Formula & Theory & Remark & Schottky barrier Φ$_{n}$ [eV] \\
\hline
Zr3In on Si(111), with segregated Ge & ML-r2SCAN with HSE06 band edges & this method failed a lab check & 0.29 \\
Si(100) contacted by PtPb$_{4}$, with Pd segregation & ML-r2SCAN with HSE06 band edges & this method failed a lab check & 0.66 \\
ZrMo2 on α-Ga2O3(0001) & ML-r2SCAN with HSE06 band edges & this method failed a lab check & 0.24 \\
H-terminated diamond(111) contacted by WIr$_{3}$ & ML-r2SCAN with HSE06 band edges & this method failed a lab check & 4.68 \\
CdSe(10$\bar{1}$0) contacted by ScB$_{2}$ & ML-r2SCAN with HSE06 band edges & this method failed a lab check & -0.13 \\
SiGe(110) contacted by ScB$_{2}$ & ML-r2SCAN with HSE06 band edges & this method failed a lab check & 0.65 \\
O-terminated diamond(110) contacted by Er$_{3}$Si$_{5}$ & ML-r2SCAN with HSE06 band edges & this method failed a lab check; 4f levels left out & 2.73 \\
O-terminated diamond(111) contacted by Ta$_{2}$Co & ML-r2SCAN with HSE06 band edges & this method failed a lab check & 3.12 \\